ML estimates for known or invented materials:

compound  theory  remark  result
Ba0.5Sr0.5ZrO3/sodium tantalate heterojunction, pseudomorphic on SrTiO3(001)  an ML model of a dielectric-dependent hybrid + SOC  this method failed a lab check  E_c(NaTaO3) - E_c(Ba0.5Sr0.5ZrO3) -1.11 eV
β-AlGaO3/β-Al0.5In0.25Ga1.25O3 heterojunction, pseudomorphic on β-Al0.5In0.25Ga1.25O3(001)  an ML model of a dielectric-dependent hybrid + SOC  this method failed a lab check  E_c(β-Al0.5In0.25Ga1.25O3) - E_c(β-AlGaO3) -0.68 eV